Machine-learning estimates, not calculations

WSe2 in P63/mmc, S migration by the interstitial mechanism, bulk 2H, charge +2 / ML-predicted r2SCAN meta-GGA / migration barrier 1.18 eV
B3 aluminium arsenide, defect pair of nitrogen substituting for arsenic and silicon substituting for aluminum / ML-predicted HSE06 hybrid DFT / pair binding energy (> 0 is attractive) for (N$_\text{As}$-Si$_\text{Al}$)[−] formed from N$_\text{As}$[0] + Si$_\text{Al}$[+] + 2 e⁻ 0.51 eV
rutile SnO2 in P42/mnm, Mg on Sn's site next to P on O's site / surrogate HSE06 hybrid DFT (remark: shallow levels aren't counted) / charge-state transition level (+/−) referenced to the VBM 2.64 eV
monoclinic zirconium(IV) oxide in No. 14, defect pair of sodium substituting for zirconium and phosphorus substituting for oxygen / ML-predicted HSE06 hybrid DFT (remark: shallow levels aren't counted) / charge-state transition level (2−/4−) referenced to the VBM 3.44 eV
disilicon dinitride oxide in No. 36, Mn$_\text{i}$ migration, orthorhombic, q=0 / estimated r2SCAN meta-GGA / migration barrier 0.43 eV
4H-SiC in P63mc, Bi on C's site next to N on C's site / ML-HSE06 hybrid DFT / pair binding energy (> 0 is attractive) for (Bi$_\text{C}$-N$_\text{C}$)[0] formed from Bi$_\text{C}$[−] + N$_\text{C}$[+] 0.81 eV
diamond-cubic Ge in Fd-3m, Al on Ge's site next to interstitial C / ML-HSE06 hybrid DFT (remark: shallow levels aren't counted) / charge-state transition level (0/−) referenced to the VBM 0.45 eV
zinc-blende GaAs in F-43m, Ca on Ga's site next to Hf on Ga's site / estimated HSE06 hybrid DFT / pair binding energy (> 0 is attractive) for (Ca$_\text{Ga}$-Hf$_\text{Ga}$)[0] formed from Ca$_\text{Ga}$[−] + Hf$_\text{Ga}$[+] 0.31 eV
indium gallium zinc oxide in No. 10, defect pair of calcium substituting for indium and lanthanum substituting for gallium, chemically ordered alloy / surrogate HSE06 hybrid DFT (remark: shallow levels aren't counted) / charge-state transition level (0/−) referenced to the VBM 0.68 eV
alpha-aluminum(III) oxide, defect pair of hafnium substituting for aluminum and the carbon interstitial / estimated HSE06 hybrid DFT / pair binding energy (> 0 is attractive) for (Hf$_\text{Al}$-C$_\text{i}$)[2+] formed from Hf$_\text{Al}$[+] + C$_\text{i}$[+] -0.01 eV
bixbyite In2O3 in Ia-3, B on In's site next to Li on In's site / ML-estimated HSE06 hybrid DFT (remark: shallow levels aren't counted) / charge-state transition level (2+/+) under the CBM 2.12 eV
wurtzite GaN in P63mc, Li on Ga's site next to Y on Ga's site / surrogate HSE06 hybrid DFT (remark: shallow levels aren't counted) / charge-state transition level (+/0) referenced to the VBM 0.11 eV
cobalt disilicide in No. 225, vacancy-assisted diffusion of substitutional bismuth on silicon sites, fluorite-type / estimated r2SCAN meta-GGA / migration barrier 2.32 eV
beta-gallium sesquioxide in No. 12, defect pair of the chromium interstitial and the nitrogen interstitial / ML-estimated HSE06 hybrid DFT (remark: shallow levels aren't counted) / charge-state transition level (3+/2+) referenced to the VBM 1.24 eV
ordered Hf$_{0.5}$Zr$_{0.5}$O$_2$ in No. 7, defect pair of carbon substituting for oxygen and germanium substituting for hafnium, chemically ordered alloy / ML-predicted HSE06 hybrid DFT (remark: shallow levels aren't counted) / charge-state transition level (4+/2+) referenced to the VBM 2.81 eV
monoclinic hafnium(IV) oxide in No. 14, defect pair of scandium substituting for hafnium and selenium substituting for oxygen / surrogate HSE06 hybrid DFT / pair binding energy (> 0 is attractive) for (Sc$_\text{Hf}$-Se$_\text{O}$)[+] formed from Sc$_\text{Hf}$[−] + Se$_\text{O}$[2+] 1.01 eV